Neural-network predictions for materials that may not exist (not simulated directly)

TaHfO3N(1 0 1) [P2_1, No. 4], from the bulk band edges by ML-HSE06 hybrid DFT -> VBM depth below vacuum 7.4 eV
WSr2O5(0 0 1) [Pnma, No. 62], from the bulk band edges by ML-r2SCAN meta-GGA -> VBM depth below vacuum 4.3 eV
AlGaP2(1 1 2) [P-4m2, No. 115], from the bulk band edges by ML-r2SCAN meta-GGA -> VBM depth below vacuum 5.7 eV
Li2InSnGeAsSe8 [I-4], (110) surface, from the bulk band edges by ML-HSE06 hybrid DFT -> VBM depth below vacuum 6.0 eV
Cu2HgPTe2Se2 [C2], (101) surface, from the bulk band edges by ML-HSE06 hybrid DFT -> VBM depth below vacuum 5.4 eV
WBaTeO5F2(0 1 0) [P2_1/c, No. 14], from the bulk band edges by ML-r2SCAN meta-GGA -> VBM depth below vacuum 6.9 eV
GdSF(0 0 1) [P4/nmm, No. 129], from the bulk band edges by ML-HSE06 hybrid DFT -> VBM depth below vacuum 7.1 eV
CsRbLi4As2 [Pmm2], (100) surface, from the bulk band edges by ML-HSE06 hybrid DFT -> VBM depth below vacuum 2.4 eV